These calculated values have been blurred a little, so none is exact

At the approximate HSE06 level, the Ba_Hf-C_O complex in monoclinic HfO2 (remark: the host may rearrange around Ba_Hf–C_O(+6); Ba_Hf–C_O(+6) may not be converged; the host may rearrange around Ba_Hf–C_O(+4); Ba_Hf–C_O(+4) may not be converged) shows a transition level below conduction band (+6/+4) of 5.36 eV.
At the approximate HSE06 level, a single Ga atom replacing Al directly beside Ge occupying one Al site in α-Al2O3 (remark: some electrons of Ga_Al–Ge_Al(-3) may be the host's own; some electrons of Ga_Al(-2) may be the host's own) shows a stabilization energy of the pair in Ga_Al(-2) + Ge_Al(-1) → Ga_Al–Ge_Al(-3) of -0.04 eV.